Approximate values from a learned model for materials that may not exist (not first-principles results).

With ML-r²SCAN, we obtain for LaCuMgTe3 (P21/m) (at 300 K) a coherence contribution to lattice thermal conductivity in percent of 12.
With ML-r²SCAN, we obtain for rhombohedral Ba3MgIrO6 (R-3m) (at 300 kelvin) a coherence contribution to lattice thermal conductivity in percent of 10.
With ML-r²SCAN, we obtain for rhombohedral K3Ag3P2 (R-3m) (at 300 kelvin) a coherence contribution to lattice thermal conductivity in percent of 11.
With ML-r²SCAN+rVV10, we obtain for orthorhombic Fr2ZrS3 (Cmcm) (at 300 kelvin) a coherence contribution to lattice thermal conductivity in percent of 14.
Calculations on ThSiP3 (P21/c) (at 300 K) with ML-r²SCAN yield a coherence contribution to lattice thermal conductivity in percent of 2.
Calculations on orthorhombic CaGd2O4 (Pnma) (at 300 kelvin) with ML-r²SCAN yield a coherence contribution to lattice thermal conductivity in percent of 23.
With ML-r²SCAN+U, we obtain for monoclinic Sr2Cr2Te3As2S9 (P21/c) (at 300 kelvin) a coherence contribution to lattice thermal conductivity in percent of 24.
Calculations on rhombohedral iridium trifluoride (R-3c) (at 300 kelvin) with ML-r²SCAN yield a coherence contribution to lattice thermal conductivity in percent of 2.
With ML-r²SCAN+rVV10, we obtain for K2Rb3Hf5Ag5S15 (R3) (at 300 K) a coherence contribution to lattice thermal conductivity in percent of 33.
With ML-r²SCAN, we obtain for monoclinic SnTiO3 (P21/c) (at 300 kelvin) a coherence contribution to lattice thermal conductivity in percent of 17.
With ML-r²SCAN+rVV10, we obtain for tetragonal BaUGe2S8 (P42/mbc) (at 300 kelvin) a coherence contribution to lattice thermal conductivity in percent of 8.
Calculations on Mg3BaTe4 (P-43m) (at 300 K) with ML-r²SCAN+rVV10 yield a coherence contribution to lattice thermal conductivity in percent of 5.
Calculations on MoSe (P63/mmc) (at 300 K) with ML-r²SCAN+rVV10 yield a coherence contribution to lattice thermal conductivity in percent of 2.
Calculations on orthorhombic ZnThTe3 (Cmcm) (at 300 kelvin) with ML-r²SCAN+rVV10 yield a coherence contribution to lattice thermal conductivity in percent of 11.
Calculations on tetragonal Rb2BaPu2Np2O12 (P-4m2) (at 300 kelvin) with ML-r²SCAN yield a coherence contribution to lattice thermal conductivity in percent of 11.
With ML-r²SCAN, we obtain for rhombohedral YMgPO (R-3m) (at 300 kelvin) a coherence contribution to lattice thermal conductivity in percent of 2.
Calculations on monoclinic Mn(SCN)2·4H2O (P21/c) (at 300 kelvin) with ML-r²SCAN yield a coherence contribution to lattice thermal conductivity in percent of 33.
With ML-r²SCAN+U+rVV10, we obtain for KCdMnCl6 (C2/c) (at 300 K) a coherence contribution to lattice thermal conductivity in percent of 28.
With ML-r²SCAN, we obtain for triclinic ThHf3O8 (P1) (at 300 kelvin) a coherence contribution to lattice thermal conductivity in percent of 8.
Calculations on triclinic CaSn7P10 (P1) (at 300 kelvin) with ML-r²SCAN yield a coherence contribution to lattice thermal conductivity in percent of 8.
Calculations on tetragonal Te4Mo2SeS2O21 (P-42m) (at 300 kelvin) with ML-r²SCAN+rVV10 yield a coherence contribution to lattice thermal conductivity in percent of 38.
With ML-r²SCAN, we obtain for orthorhombic Ba2Y4CuPtO10 (Cmmm) (at 300 kelvin) a coherence contribution to lattice thermal conductivity in percent of 14.
Calculations on trigonal ZnBe15O16 (P3m1) (at 300 kelvin) with ML-r²SCAN yield a coherence contribution to lattice thermal conductivity in percent of 2.
Calculations on orthorhombic Cs8TaNb3Ag4S16 (P222) (at 300 kelvin) with ML-r²SCAN+rVV10 yield a coherence contribution to lattice thermal conductivity in percent of 38.
Calculations on orthorhombic SrGd2O4 (Pnma) (at 300 kelvin) with ML-r²SCAN yield a coherence contribution to lattice thermal conductivity in percent of 14.
Calculations on tetragonal Rb3SbO4 (I-42m) (at 300 kelvin) with ML-r²SCAN+U yield a coherence contribution to lattice thermal conductivity in percent of 21.
With ML-r²SCAN+U, we obtain for monoclinic Bi4W2TeO15 (C2/c) (at 300 kelvin) a coherence contribution to lattice thermal conductivity in percent of 30.
With ML-r²SCAN+rVV10, we obtain for orthorhombic NaZnBr3 (Pnma) (at 300 kelvin) a coherence contribution to lattice thermal conductivity in percent of 33.
Calculations on trigonal SrSn2Se3 (P-3m1) (at 300 kelvin) with ML-r²SCAN+rVV10 yield a coherence contribution to lattice thermal conductivity in percent of 21.
With ML-r²SCAN+rVV10, we obtain for K2CdGeTe4 (I-42m) (at 300 K) a coherence contribution to lattice thermal conductivity in percent of 8.
Calculations on monoclinic K3Mn2SbO6 (C2/m) (at 300 kelvin) with ML-r²SCAN+U yield a coherence contribution to lattice thermal conductivity in percent of 8.
Calculations on triclinic Sc2GeAsO6 (P-1) (at 300 kelvin) with ML-r²SCAN+U yield a coherence contribution to lattice thermal conductivity in percent of 11.